Machine-learned estimates follow: all values approximate what the named method would give, and none is a calculation or measurement. Some random noise has been added.

Entry for an extra hydrogen atom between lattice sites sitting between the Yb$_3$Si$_5$ film and the SiGe(100) surface (remark: an idealized interface): estimated DFT (r2SCAN) dopant segregation energy (positive if the dopant prefers the semiconductor interior to every interface site) = about -1.27 eV.
We report the estimated hybrid DFT (HSE06) overall binding energy for a cluster of two C and one Be substituted next to a vacancy in diamond cubic silicon (No. 227) (remark: all defects neutral) as 2.0 eV.
What does estimated DFT (r2SCAN) give for the bulk-to-interface transfer energy (dopant energy at the best interface site minus that in the semiconductor) of bismuth at a site normally held by Si in the interfacial region of Hf$_2$Si (CuAl2 type)/SiGe(100) (remark: an idealized interface)? -1.3 eV.
System: a vacancy of B next to Au on B's site in h-BN (P63/mmc); functional: estimated hybrid DFT (HSE06); E_bind for neutral defects (energy released on pairing): 5.1 eV.
The estimated r2SCAN+rVV10 result for the relaxed separation work (lower of the values for leaving the impurity on the film or on the substrate) of Au(111) on WO$_3$(001) (monoclinic tungsten trioxide structure) with 0.40 ML of aluminum where the two meet (remark: this method failed a lab check: a work of adhesion's change between two substrates) is 1.3 J m⁻².
At the estimated hybrid DFT (HSE06) level, the binding energy (positive if they attract) (between neutral defects) for the Cuᵢ–Scᵢ center in wurtzite ZnO is 0.47 eV.
Next is an oxygen divacancy (V_O–V_O) in ceria (ceric oxide), where estimated hybrid DFT (HSE06) puts the pair binding energy (neutral pair from neutral constituents, positive = bound) at about 0.0 eV.
The predicted interstitial trapping energy for the complex formed when the Zn_i defect joins a complex of one vacancy and one N on adjoining lattice sites in diamond cubic silicon (Fd-3m) (remark: all defects neutral), using estimated hybrid DFT (HSE06), is about 4.5 eV.
The estimated DFT (r2SCAN) functional places the solute segregation energy (energy with the dopant at its preferred interface site less that with it in the semiconductor) for zinc at an interstitial site at the Si(100) face beneath a layer of NbN (remark: an idealized interface) at -1.8 eV.
Within estimated hybrid DFT (HSE06), the pair binding energy for neutral pair from neutral constituents (energy cost of separating the pair) for Al on Ge's site next to Ta on Ge's site in zinc-blende SiGe (F-43m, an ordered alloy) comes to about 1.2 eV.
For Bi(0001) bonded to Ti$_2$N(111) (anti-rutile structure) with 13.2 oxygen atoms per square nanometre in between (remark: not checked against measurements), the relaxed work of separation expected from estimated DFT (r2SCAN) is 0.19 J m⁻².
The table lists the estimated r2SCAN+rVV10 relaxed adhesion energy (work per area to split the interface, minimized over which surface keeps the impurity) for Au(001) on IrSi(011) (MnP structure) with fluorine impurities at 8.5e14 cm⁻² trapped beneath the film (remark: this method has passed no lab check, and failed one on pairs that react) as 0.4 J m⁻².
With the estimated DFT (r2SCAN) functional, the relaxed film-substrate work of separation for BaO(001) (rock salt structure) coated with Co(0001), with zirconium at 0.20 monolayer coverage at the boundary (remark: not checked against measurements) works out to 1.23 J m⁻².
The value we adopt for the estimated hybrid DFT (HSE06) binding energy Eb (> 0 is attractive) for neutral pair from neutral constituents of the (Zr_i–Hf_i) defect complex in zinc blende SiGe (an ordered alloy) is 1.6 eV.
The estimated hybrid DFT (HSE06) result for the binding energy of the complex (neutral pair from neutral constituents, positive if bound) of arsenic at the oxygen position paired with bromine at the oxygen position in α-quartz GeO₂ (#152) is about 3.0 eV.
The estimated hybrid DFT (HSE06) functional places the E_bind (positive = bound) for neutral pair from neutral constituents for an interstitial Li atom paired with a Mn-on-Al substitution in 2H-aluminium nitride at 0.7 eV.
System: bismuth on a host lattice site sitting between the Zr$_5$Si$_3$ film and the Si(111) surface (remark: an idealized interface); functional: estimated DFT (r2SCAN); dopant segregation energy (positive if the dopant prefers the semiconductor interior to every interface site): -0.5 eV.
Result for the Cl–Ti complex (Cl_Sb–Ti_Ga) in GaSb, estimated hybrid DFT (HSE06) level, pair binding energy (isolated defects minus complex) for neutral pair from neutral constituents: about 0.87 eV.
